Calculated results with some random noise added

approximate HSE06 predicts that O at an interstitial site and the Ti-on-Hf substitution on neighbouring sites in ferroelectric orthorhombic HfO2 (remark: Ti_Hf–O_i(-6) may not be converged) has a pair binding energy at total charge -6 of 0.24 eV.